In place of calculations or measurements, all entries below give a machine-learned model's estimate of what the named method would yield. Some random noise has been added.

At the ML-estimated DFT (r2SCAN) level, the relaxed separation energy per unit area for the Au(001)/β-YF3-type YF₃(111) boundary decorated with Cr at 0.93 monolayer coverage (remark: not checked against measurements) is 0.7 J/m².
In the case of a single Mg atom replacing Si where YGa₆ meets SiGe(100) (remark: an idealized interface), the bulk-to-interface segregation energy from ML-estimated DFT (r2SCAN) is about -1.6 eV.
As for an extra W atom between lattice sites at the interface that Si(111) forms with YIn (relaxed from COD 1539397) (remark: an idealized interface), the segregation energy (dopant energy at the best interface site minus that inside the semiconductor) with ML-estimated DFT (r2SCAN) comes out at -1.0 eV.
For the sulfur–cadmium complex (SO–CdGe) in rutile GeO2, the binding energy of the complex for neutral defects (positive means attraction) expected from ML-estimated hybrid DFT (HSE06) is about 1.4 eV.
According to ML-estimated DFT (r2SCAN), the segregation energy (best interface site versus semiconductor bulk, negative values favour pile-up) for an interstitial Mo atom at the Si(110) face beneath a layer of FeB₄ (remark: an idealized interface) equals -1.9 eV.
Turning to a defect pair of a substitutional As dopant and a substitutional Au dopant in diamond-cubic Ge, the ML-estimated hybrid DFT (HSE06) association energy (neutral defects, positive = bound) amounts to about 1.3 eV.
For F on O's site next to F on O's site in ceria (CeO2) (Fm-3m), the ML-estimated hybrid DFT (HSE06) binding energy of the complex (energy released on pairing) for neutral defects is 0.6 eV.
We report the ML-estimated hybrid DFT (HSE06) attachment energy (one extra neutral interstitial joining a neutral cluster, positive if bound) for the defect in diamond-cubic germanium made by adding a single S interstitial to a cluster of three P substituted next to a vacancy as 2.10 eV.
Using ML-estimated hybrid DFT (HSE06), we find that the binding energy of the complex (energy released on pairing) for neutral pair from neutral constituents for a complex of a substitutional Nb atom and a substitutional Mn atom (Nb(Si)–Mn(Si)) in Si is about 2.82 eV.
Using ML-estimated DFT (r2SCAN), we find that the relaxed work of separation (impurity left on the energetically preferred surface) for Cu(111)/zircon-type HfSiO₄(100) with Ti at 0.36 monolayer coverage between film and substrate (remark: not checked against measurements) is 1.4 J/m².
[ML-estimated DFT (r2SCAN)] The segregation energy per atom (most stable interface position minus a position inside the semiconductor) for an interface between V₃Si and Ge(100) containing the As-on-Ge substitution (remark: an idealized interface) is about -1.4 eV.
For the energy of segregation (dopant at the optimal interface site minus dopant in the semiconductor) for an extra W atom between lattice sites sitting between the TaNi₂ film and the Ge(111) surface (remark: an idealized interface), the ML-estimated DFT (r2SCAN) value is about -3.63 eV.
For reference, the ML-estimated r2SCAN+rVV10 relaxed work of separation for a layer of Cu(111) on a substrate of rock salt-type ZrC(001) with Cl at an areal density of 7.5 nm^-2 sandwiched between them (remark: this method has passed no lab check, and failed one on pairs that react) is about 0.9 J/m².
Estimated dopant segregation energy (best interface site relative to the semiconductor interior, negative if the interface is preferred) for a substitutional Mg atom where Lu meets SiGe(110) (remark: an idealized interface) (ML-estimated DFT (r2SCAN)): -1.90 eV.
We report the ML-estimated hybrid DFT (HSE06) binding energy of the complex (neutral defects, energy released on pairing) for a Bi_{Zn}-Tiᵢ pair in InGaZnO₄ (P2/m, no. 10, an ordered alloy) as 0.2 eV.
For the binding energy (positive if they attract) (between neutral defects) of C incorporated on the O sublattice complexed with an interstitial N atom in bixbyite In2O3 (Ia-3), ML-estimated hybrid DFT (HSE06) yields 4.17 eV.
For La on Ti's site next to interstitial Mo in anatase TiO2 (I41/amd), the ML-estimated hybrid DFT (HSE06) complex binding energy (energy cost of separating the pair) for neutral pair from neutral constituents is about 3.8 eV.
